At the ML-r2SCAN level, Cu2RhSe2Te (C2/m) shows a worst-axis ρ0λ of 50.1 ×10⁻¹⁶ Ω m².
At the ML-r2SCAN+rVV10 level, Bi2Se (P-3m1) shows a worst-axis ρ0λ of 194 ×10⁻¹⁶ Ω m².
At the ML-r2SCAN level, Be2ZnSn3 (Pmm2) shows a worst-axis ρ0λ of 20.7 ×10⁻¹⁶ Ω m².
At the ML-r2SCAN level, Rh7Zr3 (C2/m) shows a worst-axis ρ0λ of 16.7 ×10⁻¹⁶ Ω m².
According to ML-r2SCAN, YTaGeB2Ru5 (P4/mbm) has a worst-axis ρ0λ of 27.5 ×10⁻¹⁶ Ω m².
At the ML-r2SCAN level, La2YRh4As3 (P-4m2) shows a worst-axis ρ0λ of 38.6 ×10⁻¹⁶ Ω m².
At the ML-r2SCAN level, Y4Ag2MnGa (R-3m) shows a worst-axis ρ0λ of 22.7 ×10⁻¹⁶ Ω m².
At the ML-r2SCAN level, TaVB4 (Pbam) shows a worst-axis ρ0λ of 14.2 ×10⁻¹⁶ Ω m².